Estimated by a model fitted to DFT

Formula & Method & Remark & Ideal work of separation [J/m^2] \\
\hline
fcc Au(100)/tetragonal AgLaOS(102) interface & ML-predicted r²SCAN+rVV10 & this method failed a lab check: work of separation & 1.25 \\
cubic Rb$_{2}$Te(111)/cubic ZrO$_{2}$(111) interface & ML-predicted r²SCAN+rVV10 & - & 0.26 \\
tetragonal LaOF(101)/cubic GeTe(111) interface & ML-predicted r²SCAN+rVV10 & - & 0.6 \\
trigonal HfTe$_{2}$(0001)/hexagonal CdS(0001)A interface & ML-predicted r²SCAN+rVV10 & this method failed a lab check: work of separation & 0.31 \\